Surrogate-model predictions

Task: estimate the estimated r2SCAN+rVV10 result for tetragonal InGaSb₂(001) [zincblende (100)] on top of cubic RbH(100).
Answer: W_sep 0.55 J/m²

Q: What does estimated r2SCAN+rVV10 give for cubic Nb₃Pt(110) on top of B2 PrHg(110)?
A: The W_sep is 3.01 J/m².